Surrogate-model predictions

surrogate r²SCAN+rVV10 gives Fm-3m TaN(100) on Immm K2PtS2(001) (remark: this method failed a lab check: work of separation) a work per unit area to separate the interface into two free surfaces of 0.5 J m⁻².
surrogate r²SCAN+rVV10 gives a cubic Pd16S7(110)/cubic HfRu(110) junction a work per unit area to separate the interface into two free surfaces of 3.7 J m⁻².